According to ML-r2SCAN, orthorhombic Y4Hf11O4 in Imma, no. 74 has a shear modulus μ of 64 GPa.

At the ML-r2SCAN level, Ba3AlO4F in Pnma shows a static relative permittivity of 18.2.